## YWN3 in C2/c, Mg on Y's site
ML-hybrid DFT (HSE06) results
remark: further charges may be stable
acceptor ionization energy (0/-1): 0.35 eV

## FrK2Ag3Bi2 in R-3m, no. 166
ML-hybrid DFT (HSE06) results
predicted E_g: 1.41 eV

## film of Zr0.2Hf0.8O2 on 4H-SiC
ML-r²SCAN with hybrid band edges results
remark: a learned potential made the glass; this method failed a lab check
conduction-band offset ΔE_c (insulator relative to the semiconductor): 0.76 eV

## Ca3Ag6As4S12 in R3
ML-DFT (r2SCAN) results
shear elastic modulus: 9.7 GPa

## Mg3FeO in Pnma, (001) surface
ML-r²SCAN+rVV10 results
work function φ: 3.12 eV

## Al(110) [Fm-3m] on a KBr(100) [Fm-3m] substrate
ML-r²SCAN+rVV10 with HSE06 band edges results
remark: this method failed a lab check
n-SBH: 2.04 eV

## CsK2ClO in P21, no. 4
ML-DFT (r2SCAN) results
shear elastic modulus: 7.6 GPa

## MgAu7Al2 in I4/mmm
ML-DFT (r2SCAN) results
shear elastic modulus: 24.9 GPa

## TaRu/GaN(000-1) metal-semiconductor junction
ML-DFT (r2SCAN) results
specific interfacial energy: 0.94 J m-2

## VN(100)/MoS2 monolayer contact
ML-r²SCAN+rVV10 with HSE06 band edges results
remark: this method failed a lab check
n-SBH: 0.22 eV

## amorphous Zr52La36Hf12 oxide
ML-r²SCAN with HSE06's shift results
remark: a learned potential made the glass; this method failed a lab check
predicted Tauc optical gap: 5.22 eV

## P4GeSbSe2 in P2/m
ML-DFT-PBEsol results
shear elastic modulus: 22.3 GPa